Compound & Space group & Functional & Pugh's ratio B/G \\
\hline
C$_{17}$H$_{17}$NO & P2$_1$ & ML-r²SCAN & 2.3 \\
ordered Ba$_{0.5}$Ca$_{0.5}$Y$_2$ & P4/mmm & ML-r²SCAN & 1.7 \\
PbSO3 & P21/m & ML-r²SCAN & 2.6 \\
Mg8Ga2SnGeN4 & P-6m2 & ML-r²SCAN & 1.6 \\
Ac2MnP & Amm2 & ML-r²SCAN & 1.8 \\
RhAgY & Imm2 & ML-r²SCAN & 3.4 \\
IrCa$_2$O$_4$ & Cmmm & ML-r²SCAN & 2.1 \\
Zr$_4$Al$_2$Ca$_3$ & C2/m & ML-r²SCAN & 1.8 \\
(NH4)2TiCl6 & P21/c & ML-r2SCAN+rVV10 & 2.2 \\
Fe$_5$Nb$_2$Ta$_3$O$_{20}$ & P2$_1$ & ML-r²SCAN & 2.3 \\
Y$_3$NaN$_3$ & P4/mmm & ML-r²SCAN & 1.5 \\
Al$_4$Au$_3$Ru & P4/mmm & ML-r²SCAN & 3.3 \\
In$_{21}$CrSb$_3$P$_3$ & R$\bar{3}$m & ML-r²SCAN & 2.6 \\
BaRh & Pm-3m & ML-r²SCAN & 3.1 \\
K2BeP12H3C15 & Pmm2 & ML-r²SCAN & 1.4 \\
BaCa2SnO & P4/mmm & ML-r2SCAN+rVV10 & 1.3 \\